Surrogate-model predictions for real and hypothetical materials (not simulated directly)

[ML-r2SCAN] B17Co3Ni65P15 glass (remark: a learned potential made the glass): formation energy = -0.3 eV/atom
[ML-r²SCAN+rVV10] tetragonal HfO2(100)/cubic HfPdSn(100) junction (remark: this method failed a lab check): work of separation = 1.6 J/m²